Estimates from a network trained on simulations for materials that may not exist (not simulated directly).

formula  method  remark  mass density [g/cm3]
amorphous Zr52As48  ML-r2SCAN+rVV10  a learned potential made the glass  6.27
YAlON glass (43.7 at.% Y, 4.3 at.% Al, 12 at.% O and 40 at.% N)  ML-r2SCAN+rVV10  a learned potential made the glass  4.92
zinc lutetium silicon oxide glass (Lu/(Zn+Lu+Si) = 0.27, Si/(Zn+Lu+Si) = 0.13)  ML-r2SCAN+rVV10  a learned potential made the glass  6.36
zinc zirconium oxide glass (Zr/(Zn+Zr) = 0.27)  ML-r2SCAN+rVV10  a learned potential made the glass  5.52
Ti-B-Si glass (30 at.% B and 11 at.% Si, balance Ti)  ML-r2SCAN  a learned potential made the glass  4.40
amorphous Ba55Ta45 oxide  ML-r2SCAN+rVV10  a learned potential made the glass  6.44
amorphous Ag54Ga28In18 oxide  ML-r2SCAN+rVV10  a learned potential made the glass  6.71
Ni-P-Zr glass (35 at.% P and 12 at.% Zr, balance Ni)  ML-r2SCAN  a learned potential made the glass  6.86
Cu-Sc glass (29 at.% Sc, balance Cu)  ML-r2SCAN  a learned potential made the glass  6.53
amorphous Hf88Nb12 oxide  ML-r2SCAN+rVV10  a learned potential made the glass  8.88
amorphous Al71B18Ge11 oxide  ML-r2SCAN+rVV10  a learned potential made the glass  3.23
HfMgON glass (32 at.% Hf, 3.6 at.% Mg, 58 at.% O and 6.4 at.% N)  ML-r2SCAN+rVV10  a learned potential made the glass  9.24